Surrogate-model predictions

{"formula": "ScRh3(100) deposited on TiAl3(001)", "xc": "estimated r2SCAN+rVV10", "W_sep [J m-2]": 6.31}